Machine-learning estimates:

[ML-r2SCAN meta-GGA] Mn2Fe3Ni3 (R-3m): hyperbolic window width = 0.00 eV